compound  space group  system  theory  κph [W m⁻¹ K⁻¹]
RbSe2V  P63/mmc  at T = 300 K  ML-r²SCAN  2.8
MoWO2F6  P21/c  at 300 K  ML-r²SCAN  2.3